amorphous Sn67Se25In8 oxide was studied in ML-r2SCAN with HSE06's shift (remark: a learned potential made the glass; this method failed a lab check), where its estimated Tauc gap equals 2.70 eV.